Within ML-r2SCAN+D3, Se₆₈Si₂₂Ga₁₀ glass (remark: a learned potential made the glass) is found to have a formation energy per atom (ΔEf) of -0.39 eV per atom.

Ge₀.₈₃La₀.₁₇O₁.₃₅N₀.₃₈ glass was studied in ML-r2SCAN meta-GGA (remark: a learned potential made the glass), where its formation energy per atom (ΔEf) equals -1.97 eV per atom.

Within ML-r2SCAN meta-GGA, SiO₂-Al₂O₃-MgO glass (25.9 mol% MgO and 17.6 mol% Al₂O₃, balance SiO₂) (remark: a learned potential made the glass) is found to have a formation energy per atom (ΔEf) of -2.98 eV per atom.

Within ML-r2SCAN meta-GGA, Si₀.₈₃Y₀.₁₇O₁.₂₅N₀.₄₄ glass (remark: a learned potential made the glass) is found to have a formation energy per atom (ΔEf) of -2.49 eV per atom.

Within ML-r2SCAN+D3, amorphous Ge42S22Te36 (remark: a learned potential made the glass) is found to have a formation energy per atom (ΔEf) of -0.05 eV per atom.

Within ML-r2SCAN meta-GGA, amorphous Si83Al9Ti8 oxide (remark: a learned potential made the glass) is found to have a formation energy per atom (ΔEf) of -2.94 eV per atom.

amorphous Si88Sc12 oxynitride with 30% N was studied in ML-r2SCAN meta-GGA (remark: a learned potential made the glass), where its formation energy per atom (ΔEf) equals -2.35 eV per atom.

Te₇₄As₁₁S₈Si₇ glass was studied in ML-r2SCAN+D3 (remark: a learned potential made the glass), where its formation energy per atom (ΔEf) equals 0.06 eV per atom.

ZrO₂-SiO₂-MgO glass (35 mol% SiO₂ and 30 mol% MgO, balance ZrO₂) was studied in ML-r2SCAN meta-GGA (remark: a learned potential made the glass), where its formation energy per atom (ΔEf) equals -3.14 eV per atom.

As₅₀Se₃₉Al₁₁ glass was studied in ML-r2SCAN+D3 (remark: a learned potential made the glass), where its formation energy per atom (ΔEf) equals -0.17 eV per atom.

Within ML-r2SCAN meta-GGA, amorphous As84Ta16 oxide (remark: a learned potential made the glass) is found to have a formation energy per atom (ΔEf) of -2.00 eV per atom.

Within ML-r2SCAN+D3, Te₃₈Ge₂₉Se₂₁Si₁₂ glass (remark: a learned potential made the glass) is found to have a formation energy per atom (ΔEf) of -0.05 eV per atom.